| crystal | symmetry | system | method | remark | defect formation energy at the valence band maximum (q = -1) [eV] |
|---|---|---|---|---|---|
| AlN | F-43m | C on N's site, in the growth that favours it most | ML-r2SCAN with HSE06 band edges | further charges may be stable | 4.26 |